compound  space group  case  method  ΔE_f [eV]
Sc2Au2Ga  P4/mbm, tetragonal  neutral Ga vacancy, Ga-rich chemical potentials  ML-r2SCAN+rVV10  1.93
Mg2Hg2Mo3Se7  Imma, orthorhombic  neutral Se vacancy, Se-rich chemical potentials  ML-r²SCAN  2.83
Ca2YPtO6  P2_1/c, monoclinic  neutral Ca vacancy, Ca-rich chemical potentials  ML-r²SCAN  7.98
NaSc4S5  Immm, orthorhombic  neutral Sc vacancy, Sc-rich chemical potentials  ML-r²SCAN  1.29
Fe2Pd6Si  Fm-3m, cubic  neutral Fe vacancy, Fe-rich chemical potentials  ML-r²SCAN  0.64
Mg24Ir16Sc9  R3m, rhombohedral  neutral Ir vacancy, Ir-rich chemical potentials  ML-PBEsol  0.38
RaNb8O14  Pbam, orthorhombic  neutral O vacancy, O-rich chemical potentials  ML-r²SCAN  5.21
K4Sb3O10  I4/mmm, tetragonal  neutral O vacancy, O-rich chemical potentials  ML-r²SCAN  0.02
LaPt5Ga  P4/mmm, tetragonal  neutral Ga vacancy, Ga-rich chemical potentials  ML-r²SCAN  2.99
Nb4O  C2, monoclinic  neutral O vacancy, O-rich chemical potentials  ML-r²SCAN  5.09
V3Te4  R-3, rhombohedral  neutral Te vacancy, Te-rich chemical potentials  ML-r²SCAN  2.57
CoGeS3  C222_1, orthorhombic  neutral S vacancy, S-rich chemical potentials  ML-r2SCANh  1.94
Ta3GaGe5  C2, monoclinic  neutral Ge vacancy, Ge-rich chemical potentials  ML-r²SCAN  1.37
lithium trivanadate  P2_1/c, monoclinic  neutral O vacancy, O-rich chemical potentials  ML-r²SCAN  1.72
CsCuHfS3  P312, trigonal  neutral S vacancy, S-rich chemical potentials  ML-r²SCAN  3.60
LiBaBS3  P21/c  neutral Ba vacancy, Ba-rich  ML-r²SCAN  7.36
Co2IrGa  F-43m  neutral Ga vacancy, Ga-rich  ML-r²SCAN  1.92
Cd5Mn2O8  Immm, orthorhombic  neutral O vacancy, O-rich chemical potentials  ML-r²SCAN  2.93
Sr3Cu4Si2  P-62m, hexagonal  neutral Si vacancy, Si-rich chemical potentials  ML-r²SCAN  1.67
NaSmSi2B2O9  P-1, triclinic  neutral O vacancy, O-rich chemical potentials  ML-HSE06  5.65
Hf2Zn  I4/mmm  neutral Zn vacancy, Zn-rich  ML-r²SCAN  1.78
OPdCu  Imma, orthorhombic  neutral O vacancy, O-rich chemical potentials  ML-PBEsol  2.09
ScNb4B4  C2/m, monoclinic  neutral B vacancy, B-rich chemical potentials  ML-r²SCAN  3.14
YIrSn2  Cmcm, orthorhombic  neutral Y vacancy, Y-rich chemical potentials  ML-r²SCAN  2.90
ZrTi5N5  P1, triclinic  neutral N vacancy, N-rich chemical potentials  ML-r²SCAN  3.44
Nd6Ge3O14  P3, trigonal  neutral O vacancy, O-rich chemical potentials  ML-r2SCAN+rVV10  3.81
In2HgSiTeS3  Cm, monoclinic  neutral In vacancy, In-rich chemical potentials  ML-r²SCAN  1.06
AgMg7V8O16  P-1  neutral O vacancy, O-rich  ML-r²SCAN  5.44
Ti8N5  C2/m, monoclinic  neutral N vacancy, N-rich chemical potentials  ML-r²SCAN  3.94
uranium nitride bromide  P4/nmm, tetragonal  neutral Br vacancy, Br-rich chemical potentials  ML-r2SCAN+rVV10  3.58
YMnAs  P4/nmm, tetragonal  neutral As vacancy, As-rich chemical potentials  ML-r²SCAN  4.08
ordered Ta0.5Nb1.5O5  P4, tetragonal  neutral O vacancy, O-rich chemical potentials  ML-r²SCAN  4.59